Estimates for ideal, clean interfaces

| formula | functional | remark | W_sep [J m⁻²] |
|---|---|---|---|
| Sr3P2O8(01-12) [R-3m]/YAlO3(001) [Pnma] stack | ML-predicted r2SCAN+rVV10 | - | 1.78 |
| Mg-terminated MgB2(0001)/La(001) interface | ML-predicted r2SCAN+rVV10 | this method has passed no lab check, and failed one on pairs that react | 1.6 |
| Ta-terminated Ta2AlC(0001)/Sc(0001) interface | ML-predicted r2SCAN+rVV10 | this method has passed no lab check, and failed one on pairs that react | 3.75 |
| TaS2(0001) [P6_3/mmc]/Sr4As2O(101) [I4/mmm] stack | ML-predicted r2SCAN+rVV10 | this method failed a lab check: work of separation | 1.09 |
| Tc(10-10) [P6_3/mmc]/CdSe(110) [F-43m] stack | ML-predicted r2SCAN+rVV10 | this method failed a lab check: work of separation | 1.88 |
| YSi2(001) [I4_1/amd]/ZnGa2Te4(100) [I-4] stack | ML-predicted r2SCAN+rVV10 | this method failed a lab check: work of separation | 0.4 |
| Cd(10-10) [P6_3/mmc]/TaO2(110) [P4_2/mnm] stack | ML-predicted r2SCAN+rVV10 | - | 0.96 |
| SmRh(111) [Pm-3m]/GaSb(111)A [F-43m] stack | ML-predicted r2SCAN+rVV10 | this method failed a lab check: work of separation | 2.32 |
| MgO(110)/Sr(001) interface | ML-predicted r2SCAN+rVV10 | this method failed a lab check: a work of adhesion's change between two substrates | 1.46 |
| InGaAs2(100) [P-4m2] [zincblende (110)]/CdSiAs2(101) [I-42d] stack | ML-predicted r2SCAN+rVV10 | - | 0.66 |
| NiAs(10-11) [P6_3/mmc]/LaN(100) [Fm-3m] stack | ML-predicted r2SCAN+rVV10 | this method failed a lab check: work of separation | 2.38 |
| MgCu2(110) [Fd-3m]/HfSi2(010) [Cmcm] stack | ML-predicted r2SCAN+rVV10 | - | 3.41 |
| P63mc ZnO(10-10) on R-3m B(01-12) | ML-predicted r2SCAN+rVV10 | - | 3.08 |
| SrRuO3(010) [Pnma]/Fe4N(110) [Pm-3m] stack | ML-predicted r2SCAN+rVV10 | - | 4.18 |
| Gd2BiO2(001) [I4/mmm]/Li2Te(111) [Fm-3m] stack | ML-predicted r2SCAN+rVV10 | this method failed a lab check: work of separation | 0.79 |
| PbO(001)/Ba(110) interface | ML-predicted r2SCAN+rVV10 | this method failed a lab check: a work of adhesion's change between two substrates | 0.45 |
| Pmmn TaNi3(010) on Fm-3m HfC(100) | ML-predicted r2SCAN+rVV10 | - | 3.56 |
| InBi(001) [P4/nmm]/CdS(10-10) [P6_3mc] stack | ML-predicted r2SCAN+rVV10 | this method failed a lab check: work of separation | 0.33 |
| P42/mnm GeO2(100) on Pna21 LiB3O5(100) | ML-predicted r2SCAN+rVV10 | - | 1 |
| PtO2(010) [Pnnm]/BaZnOS(110) [Cmcm] stack | ML-predicted r2SCAN+rVV10 | - | 1.41 |
| VSi-terminated V3Si(001)/Ca(111) interface | ML-predicted r2SCAN+rVV10 | this method has passed no lab check, and failed one on pairs that react | 2.39 |
| LiF(110)/CuAu(101) interface | ML-predicted r2SCAN+rVV10 | this method failed a lab check: a work of adhesion's change between two substrates | 0.54 |
| CrB4(001) [Pnnm]/Pd2Si(11-21) [P-62m] stack | ML-predicted r2SCAN+rVV10 | - | 3.17 |
| P63/mmc Sr(0001) on P-3m1 AgScSe2(10-14) | ML-predicted r2SCAN+rVV10 | this method failed a lab check: work of separation | 1.71 |
| TiSe2(0001) [P-3m1]/CaMg2N2(0001) [P-3m1] stack | ML-predicted r2SCAN+rVV10 | this method failed a lab check: work of separation | 0.83 |
| MgGa2O4(001)/Al(001) interface | ML-predicted r2SCAN+rVV10 | this method failed a lab check: a work of adhesion's change between two substrates | 0.68 |
| AlTi4N3(0001) [P6_3/mmc]/Mo2N(100) [I4_1/amd] stack | ML-predicted r2SCAN+rVV10 | - | 4.81 |
| ScN(100) [Fm-3m]/SnO2(100) [P4_2/mnm] stack | ML-predicted r2SCAN+rVV10 | - | 1.56 |
| CuS(0001) [P6_3/mmc]/MgCl2(0001) [P-3m1] stack | ML-predicted r2SCAN+rVV10 | this method failed a lab check: work of separation | 0.4 |
| TiRe(100) [Pm-3m]/ZnF2(100) [P4_2/mnm] stack | ML-predicted r2SCAN+rVV10 | this method failed a lab check: work of separation | 2.22 |
| WC(11-20) [P-6m2]/NiSi2(111) [Fm-3m] stack | ML-predicted r2SCAN+rVV10 | - | 3.26 |
| HfO2(110) [Fm-3m]/BaTiO3(11-20) [R3m] stack | ML-predicted r2SCAN+rVV10 | - | 2.01 |